Within ML-r²SCAN, YMg2AgSi (I4mm, No. 107) is found to have an Im(ε) at 633 nm of 22.1.

Within ML-r²SCAN, La2Ir4GaGe3 (P-4m2, No. 115) is found to have an Im(ε) at 633 nm of 16.7.

PtGaAlZn (F-43m, No. 216) was studied in ML-r²SCAN, where its Im(ε) at 633 nm equals 22.5.

V3NiC (Cmcm, No. 63) was studied in ML-r²SCAN, where its Im(ε) at 633 nm equals 27.3.

Within ML-r²SCAN, Co2HfIn (Fm-3m, No. 225) is found to have an Im(ε) at 633 nm of 17.1.

NbFeCoZn (F-43m, No. 216) was studied in ML-r²SCAN, where its Im(ε) at 633 nm equals 23.0.

Y2RhGa (P21/m, No. 11) was studied in ML-r²SCAN, where its Im(ε) at 633 nm equals 14.3.

Within ML-r²SCAN, AgZr2Ir2 (C2/c, No. 15) is found to have an Im(ε) at 633 nm of 20.6.